Estimates for ideal, clean interfaces

{"compound": "cubic Na(110) on top of tetragonal WSi2(110)", "method": "ML-r²SCAN+rVV10", "separation work [J/m²]": 1.5}